compound & space group & method & absorption of a small sphere in water (700 to 1350 nm) [μm²/μm³] \\
\hline
AgNb₈Li₂Ba & I4/mmm & ML-r2SCAN & 4.43 \\